A machine-learned model estimated all of the following values to approximate the stated functional; they are not calculations or measurements. Some random noise has been added.

With the ML-estimated DFT-r2SCAN functional, the interfacial dopant segregation energy for substitutional germanium at the boundary between Si(111) and a film of W5Si3 (W5Si3 type) (remark: an idealized interface) works out to 0.47 eV.
As for the TiN(001)/MoB(112) junction incorporating fluorine at a coverage of 0.44 ML (remark: not checked against measurements), the film-substrate work of separation (including relaxation, with the impurity remaining on the surface where it is more stable) with ML-estimated DFT-r2SCAN comes out at about 0.6 J/m2.
For the energy of segregation (dopant at the optimal interface site minus dopant in the semiconductor) for aluminum substituting for Si in the interfacial region of a-Hf0.6Mg0.4O1.6/Si(100) (remark: an idealized interface; a learned potential made the glass), the ML-estimated DFT-r2SCAN value is -1.1 eV.
Modelling the complex formed by magnesium at the germanium position and antimony at the germanium position (MgGe–SbGe) in zinc-blende Si0.5Ge0.5 (ordered alloy) with ML-estimated DFT-HSE06, one finds that the binding energy (positive if they attract) (between neutral defects) is about 1.28 eV.
Going by ML-estimated DFT-r2SCAN, the relaxed work of separation for Ti(0001)/NbO(110) with nitrogen at an areal density of 12.0 nm^-2 between film and substrate (remark: not checked against measurements) should be about 2.6 J/m2.
The binding energy of the complex (neutral defects, isolated defects minus complex) for Mo on a lattice site complexed with a Fe interstitial in diamond cubic Si, according to ML-estimated DFT-HSE06, is 2.05 eV.
Density functional theory with ML-estimated DFT-HSE06 puts the binding energy of the complex (neutral defects, positive means attraction) for Cl on C's site next to Re on Si's site in 3C-SiC (F-43m) at about 2.2 eV.
The entry for a pair made of the Na interstitial and a substitutional Sr dopant in diamond cubic silicon (Fd3̄m) records the ML-estimated DFT-HSE06 binding energy (positive if they attract) (between neutral defects) as 2.00 eV.
The value we adopt for the ML-estimated DFT-HSE06 binding energy (positive if they attract) (between neutral defects) of the H_N-Pd_B associate in zinc-blende BN is 5.35 eV.
The ML-estimated r2SCAN+rVV10 result for the work of separation after relaxation of the interface between Ag(111) and MoSi2(001) containing hydrogen at a dose of 6.5e14 cm^-2 (remark: this method has passed no lab check, and failed one on pairs that react) is 1.6 J/m2.
ML-estimated DFT-HSE06 | interstitial H next to interstitial Pd in cubic Y2O3 (Ia-3) | binding energy of the complex for neutral pair from neutral constituents (> 0 is attractive) | about 1.4 eV
When an interstitial chromium atom at the Si(100) face beneath a layer of Mo2B (remark: an idealized interface) is treated with ML-estimated DFT-r2SCAN, the segregation energy (negative when the best interface site is more stable than a site inside the semiconductor) is -1.97 eV.
ML-estimated DFT-HSE06 predicts the neutral-interstitial binding energy for the defect in diamond-cubic Ge (Fd-3m) made by adding the Fe_i defect to a cluster of three Zn substituted next to a vacancy to be about 2.2 eV.
